CaOs2O6 (Pnma), substitutional N on the Os site, in the growth that favours it most; ML-r2SCAN with HSE06 band edges (remark: further charges may be stable); defect formation energy E^f for a mid-gap Fermi level: 4.19 eV
Cu2CdSnSe4 (copper cadmium tin selenide) (I-42m), vacancy on the Cu sublattice, in the growth that favours it most; ML-r2SCAN with HSE06 band edges (remark: further charges may be stable); defect formation energy E^f for a mid-gap Fermi level: 0.39 eV
GaAlSb2 (I-42d), interstitial Sb, in the growth that favours it most; ML-r2SCAN+rVV10 with HSE06 band edges (remark: further charges may be stable); defect formation energy E^f for a mid-gap Fermi level: 3.36 eV
MnSc2S4 (C2/m), substitutional Br on the S site; an ML model of the study of a defect (r2SCAN, against HSE06's band edges, with one trapped carrier's self-interaction removed) (remark: further charges may be stable); E_form (mid-gap Fermi level, growth conditions favoring the defect): 0.13 eV
Ra2CaMoO6 (P2_1/c), antisite Ca on the Ra sublattice, in the growth that favours it most; ML-r2SCAN with HSE06 band edges (remark: further charges may be stable); defect formation energy E^f for a mid-gap Fermi level: 0.93 eV
YAl7N8 (Cm), substitutional Au on the Y site; an ML model of the study of a defect (r2SCAN, against HSE06's band edges, with one trapped carrier's self-interaction removed) (remark: further charges may be stable); E_form (mid-gap Fermi level, growth conditions favoring the defect): 2.84 eV
Hf3SiO8 (I-42m), substitutional Fe on the Si site, in the growth that favours it most; ML-r2SCAN with HSE06 band edges (remark: further charges may be stable); defect formation energy E^f for a mid-gap Fermi level: -0.32 eV
YBiSc2S6 (R3), substitutional N on the Bi site, in the growth that favours it most; ML-r2SCAN+rVV10 with HSE06 band edges (remark: further charges may be stable); defect formation energy E^f for a mid-gap Fermi level: 2.89 eV
SnSe2 (stannic selenide) (Fdd2), substitutional Co on the Sn site, in the growth that favours it most; ML-r2SCAN+rVV10 with HSE06 band edges (remark: further charges may be stable); defect formation energy E^f for a mid-gap Fermi level: 1.41 eV
Ba4Ga2O7 (P2_1/c), substitutional C on the O site, in the growth that favours it most; ML-r2SCAN with HSE06 band edges (remark: further charges may be stable); defect formation energy E^f for a mid-gap Fermi level: 3.19 eV
GaS (gallium monosulfide) (C2/m), substitutional Na on the Ga site; an ML model of the study of a defect (r2SCAN+rVV10, against HSE06's band edges, with one trapped carrier's self-interaction removed) (remark: further charges may be stable); E_form (mid-gap Fermi level, growth conditions favoring the defect): 2.05 eV
Ba2CaSO6 (I4/m), antisite Ca on the S sublattice, in the growth that favours it most; ML-r2SCAN with HSE06 band edges (remark: further charges may be stable); defect formation energy E^f for a mid-gap Fermi level: 1.70 eV
ordered Mg0.2Hg0.8S (I-4m2), interstitial N atom; an ML model of the study of a defect (r2SCAN+rVV10, against HSE06's band edges) (remark: further charges may be stable); E_form (mid-gap Fermi level, growth conditions favoring the defect): 3.45 eV
BaNi3Se4 (P2), Si on Ni's site, in the growth that favours it most; ML-r2SCAN with HSE06 band edges (remark: further charges may be stable); defect formation energy E^f for a mid-gap Fermi level: 1.59 eV
orthopyroxene magnesium metagermanate, substitutional Ga on the Ge site, in the growth that favours it most; ML-r2SCAN with HSE06 band edges (remark: further charges may be stable); defect formation energy E^f for a mid-gap Fermi level: 1.04 eV
MgZnSeS (R3m), substitutional Al on the Zn site, in the growth that favours it most; ML-r2SCAN with HSE06 band edges (remark: further charges may be stable); defect formation energy E^f for a mid-gap Fermi level: -0.36 eV